Machine-learning estimates, not calculations

zinc-blende GaSb (space group F-43m), Li_Ga-Zn_Ga complex by ML-estimated HSE06 => complex binding energy, Li_Ga(-2) + Zn_Ga(-1) → Li_Ga–Zn_Ga(-3) -0.5 eV
4H-SiC, Te-on-Si substitution as a nearest neighbour of In occupying one Si site by ML-predicted HSE06 => binding energy, neutral complex from neutral partners 2.45 eV
α-quartz SiO2, nearest-neighbor pair of a Nb_Si substitution and C at a Si site by ML-predicted HSE06 => pair binding energy (C_Si(0) + Nb_Si(-1) → C_Si–Nb_Si(-1)) 1.49 eV
orthorhombic Si2N2O, aluminum in place of one silicon atom paired with beryllium in place of one silicon atom by ML-predicted HSE06 => binding energy (positive if they attract) (Al_Si(-1) + Be_Si(-2) → Al_Si–Be_Si(-3)) -1.52 eV
diamond-cubic Ge (space group Fd-3m), Al_Ge-Be_Ge pair by surrogate HSE06 => binding energy of the neutral pair -0.23 eV
bulk 2H-WS2, Ge on W's site next to interstitial F by ML-predicted HSE06 => E_B (neutral) 0.14 eV
InGaZnO4 (space group P2/m), P replacing a Ga atom next to a vacancy on the O site, an ordered alloy by ML-estimated HSE06 => binding energy for P_Ga(+2) + v_O(+2) → P_Ga–v_O(+4) -0.94 eV
rutile SnO2 (space group P42/mnm), Ge atom occupying a Sn site next to Mg replacing a Sn atom by ML-estimated HSE06 => complex binding energy, Ge_Sn(0) + Mg_Sn(+1) → Ge_Sn–Mg_Sn(+1) 0.54 eV
hexagonal La2O3 (space group P-3m1), Al on La's site next to Sn on La's site by estimated HSE06 => energy gain upon Al_La(+1) + Sn_La(+1) → Al_La–Sn_La(+2) 0.17 eV
CuAu-I ordered InGaAs2 (space group P-4m2), substitutional Zr on the Ga sublattice beside W substituting for In, an ordered alloy by ML-predicted HSE06 => binding energy (positive if they attract) (Fermi level at the valence band's top) -0.51 eV
monoclinic HfO2 (space group P21/c), La on Hf's site next to interstitial O by estimated HSE06 => binding energy, neutral complex from neutral partners 1.09 eV
bixbyite Y2O3, extra Li atom between lattice sites adjacent to a vacancy left by a missing O atom by surrogate HSE06 => energy gain upon v_O(+1) + Li_i(+1) → v_O–Li_i(+2) -0.24 eV
silicon, F on Si's site next to interstitial Si by ML-predicted HSE06 => binding energy (positive if they attract) (between neutral defects) 4.17 eV
bixbyite In2O3, S_O-Ni_i complex by surrogate HSE06 => energy gain upon S_O(0) + Ni_i(+1) → S_O–Ni_i(+1) 0.2 eV
zinc-blende InP, N_i interstitial beside arsenic on the indium site by ML-estimated HSE06 => binding energy of the pair in charge state +1 1.27 eV
SiGe, ordered as zinc blende (the real alloy is random), As on Si's site next to Pt on Si's site by estimated HSE06 => binding energy (positive if they attract) (Fermi level at the valence band's top) -0.06 eV
C-type Sc2O3, silicon substituting for scandium paired with tellurium substituting for oxygen by estimated HSE06 => charge-neutral pair binding energy 1.44 eV
h-BN (space group P63/mmc), vacancy on the N sublattice adjacent to Mn substituting for B by ML-HSE06 => defect-pair binding energy for Mn_B(-1) + v_N(0) → Mn_B–v_N(-1) 4.16 eV
rutile GeO2 (space group P42/mnm), complex of As replacing an O atom and substitutional Ca on the Ge sublattice by ML-estimated HSE06 => charge-neutral pair binding energy 2.85 eV
HfZrO4 (space group Pc), nearest-neighbor pair of magnesium in place of one hafnium atom and indium substituting for zirconium, an ordered alloy by estimated HSE06 => binding energy (positive if they attract) (In_Zr(0) + Mg_Hf(+1) → In_Zr–Mg_Hf(+1)) 0.9 eV
cubic diamond (C), complex of Mg replacing a C atom and a Na atom at an interstitial site by ML-HSE06 => binding energy of the +1 complex 2.14 eV
hafnon, HfSiO4, first-neighbour pair formed by Mg substituting for Hf and the Zr_Si substitutional defect by surrogate HSE06 => binding energy at E_F = mid-gap 0.3 eV
alpha-SnO (space group P4/nmm), Li on Sn's site next to P on O's site by estimated HSE06 => binding energy (positive if they attract) (Li_Sn(-1) + P_O(-1) + 3 h⁺ → Li_Sn–P_O(+1)) 1.06 eV
CaF2 (space group Fm-3m), In_Ca-V_Ca complex by ML-estimated HSE06 => energy released by the reaction In_Ca(-1) + v_Ca(-2) → In_Ca–v_Ca(-3) -0.63 eV
w-AlN, Cl on the N site beside As replacing a N atom by ML-HSE06 => binding energy of the neutral pair 0.3 eV
anatase TiO2, boron in place of one titanium atom next to a vacancy on the titanium site by ML-predicted HSE06 => binding energy (positive if they attract) (B_Ti(0) + v_Ti(0) → B_Ti–v_Ti(0)) 0.88 eV
monoclinic ZrO2, Mg_Zr substitutional defect and one Na atom in an interstitial position side by side by ML-HSE06 => Fermi-level-dependent binding energy at the conduction band's bottom 0.91 eV
β-Ga2O3, carbon atom occupying a gallium site next to a missing oxygen atom by ML-estimated HSE06 => charge-conserving binding energy for C_Ga(+1) + v_O(0) → C_Ga–v_O(+1) 0.61 eV
zinc-blende CdTe (space group F-43m), Na_Cd substitutional defect with one Zr atom in place of a host Cd atom as its nearest neighbour by ML-predicted HSE06 => pair binding energy (Na_Cd(-1) + Zr_Cd(+2) → Na_Cd–Zr_Cd(+1)) 0.58 eV
α-Al2O3, complex of Zn on the Al site and a N atom at an interstitial site by ML-estimated HSE06 => energy gain upon Zn_Al(-1) + N_i(+2) → Zn_Al–N_i(+1) 1.38 eV
2H-MoS2 (space group P63/mmc), As on Mo's site next to Zr on Mo's site by ML-predicted HSE06 => binding energy (attraction positive) for As_Mo(0) + Zr_Mo(-2) → As_Mo–Zr_Mo(-2) 0.21 eV
β-Si3N4, complex of sulfur on the nitrogen site and titanium at a silicon site by ML-HSE06 => charge-conserving binding energy for S_N(-1) + Ti_Si(-2) → S_N–Ti_Si(-3) 0.1 eV